Rough figures, taken from calculations and perturbed at random

Crystal; Symmetry; Case; Theory; Remark; Result
Ge; -; (V_Ge + Al_Ge) complex; approximate DFT-HSE06; -; E_b for E_F at the CBM (> 0 is attractive) 0.72 eV
AlAs; -; lanthanum–vacancy pair moving on the aluminum sublattice, -3 charge state; approximate DFT-HSE06; -; 3D migration barrier 1.83 eV
diamond cubic Si; Fd-3m; Pt on Si's site next to interstitial O; approximate DFT-HSE06; -; E_b for Pt_Si′ + O_i× ⇌ (Pt_Si–O_i)′ (> 0 is attractive) 0.91 eV
monoclinic HfO2; -; (Lu_Hf + Al_Hf) complex; approximate DFT-HSE06; "the host may rearrange around Al_Hf–Lu_Hf(+1); a lower state of Al_Hf–Lu_Hf(+1) may be missing; the host may rearrange around Al_Hf(+1)"; E_b for Fermi level at the host's own trapped hole's level (> 0 is attractive) 1.48 eV
rhombohedral YOF; R-3m, #166; S_i migration, -2 charge state; approximate DFT-r2SCAN; In r2SCAN a form with the displaced host atom further from the guest, or the host further rearranged, lies up to 0.2 eV below the lowest compact form; barrier to migration along the (0 0 1) plane 0.71 eV
GaN; -; (Sc_Ga + Fe_Ga) complex; approximate DFT-HSE06; -; E_b for E_F at the CBM (> 0 is attractive) 0.36 eV
HfZrO4; Pc, #7; (H_i + Y_Hf) complex, ordered alloy structure; approximate DFT-HSE06; -; E_b for neutral pair from neutral constituents (> 0 is attractive) 4.87 eV
cubic Sc2O3; Ia-3; vacancy of O next to a vacancy of O; approximate DFT-HSE06; -; ε(0/−) − E_v 4.62 eV
ZnSe; -; (Cl_Se + Al_Zn) complex; approximate DFT-HSE06; -; E_b for Al_Zn• + Cl_Se• ⇌ (Al_Zn–Cl_Se)•• (> 0 is attractive) -0.55 eV
Cu2O; Pn-3m, #224; (H_i + N_O) complex; approximate DFT-HSE06; -; E_b for N_O′ + H_i• ⇌ (N_O–H_i)× (> 0 is attractive) 1.73 eV
ZnTe; F-43m; vacancy of Te next to interstitial H; approximate DFT-HSE06; "the host may rearrange around v_Te–H_i(-1); v_Te–H_i can rearrange into a lower defect"; ε(+/−) − E_v 0.82 eV
alpha-Al2O3; R-3c, #167; (V_O + F_O) complex; approximate DFT-HSE06; F_O–v_O(-2) has rearranged away from the named sites; E_b for F_O′ + V_O′ ⇌ (F_O–V_O)′′ (> 0 is attractive) 1.2 eV
β-Si3N4; P63/m; O on N's site next to P on Si's site; approximate DFT-HSE06; -; ε(2+/0) − E_v 2.03 eV
monoclinic ZrO2; P21/c; N on O's site next to a vacancy of O; approximate DFT-HSE06; "the host may rearrange around N_O–v_O(+7); N_O–v_O(+7) may not be converged"; E_b for Fermi level at the host's own trapped hole's level (> 0 is attractive) -1.37 eV
α-quartz GeO2; -; (H_i + Al_Ge) complex; approximate DFT-HSE06; -; E_b for neutral pair from neutral constituents (> 0 is attractive) 5.05 eV
bulk 2H-MoS2; P6_3/mmc, #194; He_i migration, neutral; approximate DFT-r2SCAN; -; barrier to migration along the (0 0 1) plane 1.06 eV